{"formula": "TlRe3S4Cl2", "sg": "P-1", "xc": "ML-r2SCAN+rVV10", "valence-band hole effective mass [mₑ]": 3}